Machine-learning estimates, not calculations

* bixbyite In2O3 (Ia-3), nearest-neighbor pair of Zr in place of one In atom and Re in place of one In atom: ML-HSE06 (remark: shallow levels aren't counted) (+5/+4) level measured from the valence band maximum 0.96 eV
* 4H-SiC, K_C-V_Si pair: ML-predicted HSE06 (remark: shallow levels aren't counted) 0/-1 charge-state transition energy above the VBM 1.83 eV
* h-BN (P63/mmc), vacant boron site beside a nitrogen atom occupying a boron site: ML-predicted HSE06 (remark: shallow levels aren't counted) -1/-2 thermodynamic level (from VBM) 4.16 eV
* baddeleyite (ZrO2), Al_Zr-In_Zr pair: ML-HSE06 (remark: shallow levels aren't counted) (0/-2) level measured from the valence band maximum 1.51 eV
* monoclinic HfO2, La on Hf's site next to Se on O's site: surrogate HSE06 (remark: shallow levels aren't counted) thermodynamic charge transition level (+3/+1) from the valence band 1.38 eV
* diamond, P on C's site next to Sb on C's site: ML-predicted HSE06 (remark: shallow levels aren't counted) ε(+1/0) above the valence band maximum 3.44 eV
* hafnon, HfSiO4, first-neighbour pair formed by the As-on-Si substitution and substitutional Ge on the Hf site: ML-predicted HSE06 (remark: shallow levels aren't counted) transition level for +1/-1 relative to the VBM 4.33 eV
* α-Al2O3, complex of one Be atom in place of a host Al atom and the La_Al substitutional defect at nearest-neighbour separation: surrogate HSE06 (remark: shallow levels aren't counted) (+1/0) level measured from the valence band maximum 1.2 eV
* tetragonal rutile SnO2, extra, interstitial Na atom beside S in place of one O atom: ML-predicted HSE06 (remark: shallow levels aren't counted) ε(+3/+1) referenced to the valence band edge 1 eV
* tetragonal SrTiO3, La_Sr-N_i complex: ML-predicted HSE06 (remark: shallow levels aren't counted) ε(+4/+3) referenced to the valence band edge 0.76 eV
* Si-I, Cu_i-Li_i complex: surrogate HSE06 (remark: shallow levels aren't counted) transition level for +1/0 relative to the VBM 0.93 eV
* β-Si3N4, Ca replacing a Si atom next to Ge in place of one Si atom: ML-predicted HSE06 (remark: shallow levels aren't counted) thermodynamic +1/0 level above the valence band 0.38 eV